At the ML-DFT (r2SCAN) level, largely disordered Ca3Ni/Al2O3 (remark: a learned potential made the glass; this method failed a lab check) shows a WF_eff of 3.15 eV.
According to ML-hybrid DFT (HSE06), Ba3Pb6O9N4 (P3, no. 143) has an optical permittivity ε_opt of 4.73.
At the ML-r²SCAN+rVV10 with HSE06 band edges level, Co(0001) in contact with PbF2(110) shows a Schottky barrier height for electrons of 2.31 eV.
At the ML-r²SCAN+rVV10 level, MgPO3F·2H2O (P21/c, no. 14) shows an electron band mass of 0.51 m₀.
According to ML-r²SCAN+U, the (010) facet of BaMn4Zn7Te4O24 (P2/c, no. 13) (from the bulk band edges) has a VBM depth below vacuum of 5.45 eV.
According to an ML model of the study of adsorption in HSE06 (starting from r²SCAN's structures), the (102) surface of Sc5MgP6 (C2/m) has a H adsorption energy (HSE06) of -0.64 eV.
According to ML-DFT (r2SCAN), the (104) facet of Rh5Ir2Al7 (P2/m, no. 10) has an E_vac − EF of 4.96 eV.
According to ML-r²SCAN with HSE06 band edges, BaGe on a Si(100) substrate, with segregated Ir (remark: this method failed a lab check) has a Schottky barrier height for electrons of 0.49 eV.
According to ML-r²SCAN, without spin-orbit coupling, over all directions, Ba4SiI4 (C2/m, no. 12) has an electron band mass of 0.53 m₀.
At the ML-r²SCAN+U level, YCr2O6 (P-31m, no. 162) shows a modulus of rigidity of 69 GPa.
At the ML-r²SCAN+rVV10 level, a-Si0.7B0.18In0.12O1.85 (remark: a learned potential made the glass) shows an energy of formation of -2.74 eV per atom.
According to ML-DFT (r2SCAN), a-Se0.52S0.2Hf0.18In0.1 (remark: a learned potential made the glass) has a static relative permittivity εr of 15.9.
According to ML-DFT (r2SCAN), Al2NiZn3 (R-3m) has a bulk modulus B0 of 120 GPa.
At the ML-r²SCAN on a learned potential's paths level, Sr vacancy migration in SrPd2Al9 (P6/mmm, no. 191) (path: the easiest) shows an Em of 1.87 eV.
According to ML-DFT (r2SCAN), a-Al0.46Hf0.46Ta0.08O1.81 (remark: a learned potential made the glass) has a static relative permittivity εr of 14.4.
At the ML-DFT (r2SCAN) level, YBiGaSbO7 (Ima2, no. 46) (remark: without LO-TO splitting) shows a highest optical phonon frequency at Γ of 743 cm⁻¹.
According to ML-DFT (r2SCAN), Cr3Ge on a Ga2AsSb(110) substrate has a γ_int of 1.66 J/m^2.
At the ML-DFT (r2SCAN) level, SrBi17Sc6O36 (P1) shows a formation energy per atom of -1.94 eV per atom.
At the ML-DFT (r2SCAN) level, RaAgAuGeS4 (I4mm, no. 107) shows an optical permittivity ε_opt of 5.93.
According to ML-HSE06 + spin-orbit coupling, the In0.375Al0.625P0.9375Sb0.0625/In0.1875Al0.8125As interface on InAs0.125P0.875(001) (remark: this method failed a lab check) has a VBO (In0.375Al0.625P0.9375Sb0.0625 relative to In0.1875Al0.8125As) of -0.03 eV.
According to ML-r²SCAN+rVV10, amorphous Si57B33Nb10 oxide (remark: a learned potential made the glass) has an energy of formation of -2.82 eV per atom.
According to ML-r²SCAN+U, the (10-14) facet of K7Nb(SO4)6 (R-3, no. 148) has a VBM depth below vacuum of 6.40 eV.
At the ML-DFT (r2SCAN) level, Mn2AlNi3Ge2 (P3, no. 143) shows a bulk modulus B0 of 142 GPa.
According to ML-DFT (r2SCAN), the interchange of one Cr atom and one V atom in VCr2C2 (Cmc21, no. 36) (charge: 0) has a defect formation energy E_form of a closely spaced antisite pair of 0.30 eV.